# Neural-network predictions for possibly hypothetical materials (not simulated directly)

Crystal; Symmetry; Case; Method; Energy to exchange two nearby atoms [eV]
ordered Sn0.75Si0.25O2; Immm, No. 71; paired Si-on-Sn and Sn-on-Si antisites, charge: 0; ML-r²SCAN; 0.41
NiBeSi; Cmce; Be and Ni on each other's sites, charge: 0; ML-r²SCAN; 1.24
VAu3; Pm-3m, No. 221; paired Au-on-V and V-on-Au antisites, charge: 0; ML-r²SCAN; 0.55
ordered Sn0.75Ge0.25S; R3, No. 146; paired S-on-Sn and Sn-on-S antisites, charge: 0; ML-r²SCAN; 2.79
Pt3In; Pm-3m, No. 221; paired In-on-Pt and Pt-on-In antisites, charge: 0; ML-r²SCAN; 1.41
Mg3Be3Ni; R3, No. 146; paired Ni-on-Mg and Mg-on-Ni antisites, charge: 0; ML-r²SCAN; 1.44
Sr3Al; Pm-3m, No. 221; paired Al-on-Sr and Sr-on-Al antisites, charge: 0; ML-r²SCAN; 1.84
BaTa2O6; P42/mnm, No. 136; paired Ba-on-Ta and Ta-on-Ba antisites, charge: 0; ML-r²SCAN; 5.41
Zr5CSn3; P63/mcm, No. 193; paired Sn-on-C and C-on-Sn antisites, charge: 0; ML-r²SCAN; 3.48
Cu2CdGeSe4; I-42m; Cd and Cu on each other's sites, charge: 0; ML-r²SCAN; 0.29
B5Sb2P3; Pnma, No. 62; paired B-on-P and P-on-B antisites, charge: 0; ML-r²SCAN; 2.14
Co5Ga; Cmmm, No. 65; paired Co-on-Ga and Ga-on-Co antisites, charge: 0; ML-r²SCAN; -0.04
CuSeCN; R3m; N and Se on each other's sites, charge: 0; ML-r²SCAN; 1.44
PrCu4Al8; I4/mmm, No. 139; paired Al-on-Cu and Cu-on-Al antisites, charge: 0; ML-r²SCAN; 0.41
Ba4Bi2Se; I-42d, No. 122; paired Bi-on-Ba and Ba-on-Bi antisites, charge: 0; ML-r²SCAN+rVV10; 4.90
NiAs-type CoAs; -; paired Co-on-As and As-on-Co antisites, charge: 0; ML-r²SCAN; 4.47
BaSb2F8; C2/m, No. 12; paired Ba-on-Sb and Sb-on-Ba antisites, charge: 0; ML-r²SCAN+rVV10; 1.25
ZnSiBiSb; Cmmm, No. 65; paired Si-on-Sb and Sb-on-Si antisites, charge: 0; ML-r²SCAN; 0.43
Ni3Bi4O6F6; I-43m, No. 217; paired Ni-on-Bi and Bi-on-Ni antisites, charge: 0; ML-r²SCAN+U; 2.63
Pt2Cu3Au3; Immm, No. 71; paired Pt-on-Au and Au-on-Pt antisites, charge: 0; ML-r²SCAN; 0.04
C14H10Cl2N2O; P-1; H and C on each other's sites, charge: 0; ML-r²SCAN; 0.90
YBeSi; P-6m2; Y and Si on each other's sites, charge: 0; ML-r²SCAN; 6.39
Y2B9P3Pd9; P-62m, No. 189; paired P-on-Pd and Pd-on-P antisites, charge: 0; ML-r²SCAN; 1.88
Ca7V6O21; Pbam, No. 55; paired V-on-Ca and Ca-on-V antisites, charge: 0; ML-r²SCAN; 2.60
BaGe6N8; Imm2, No. 44; paired Ge-on-Ba and Ba-on-Ge antisites, charge: 0; ML-r²SCAN; 5.90
Ga2Pt7O6; C2/m, No. 12; paired Ga-on-Pt and Pt-on-Ga antisites, charge: 0; ML-r²SCAN; 2.18
Sr3Ni4; C2/m, No. 12; paired Ni-on-Sr and Sr-on-Ni antisites, charge: 0; ML-r²SCAN; 3.18
Cd2MnS3; Cm; Mn and Cd on each other's sites, charge: 0; ML-r²SCAN+rVV10; 0.27
Pd2AuAl2; P4/mbm, No. 127; paired Au-on-Al and Al-on-Au antisites, charge: 0; ML-r²SCAN; 1.17
MgPdCuIn; F-43m, No. 216; paired In-on-Pd and Pd-on-In antisites, charge: 0; ML-r²SCAN; 1.00
quadruple perovskite CaCu3Ti4O12; -; paired Cu-on-Ti and Ti-on-Cu antisites, charge: 0; ML-r²SCAN; 1.32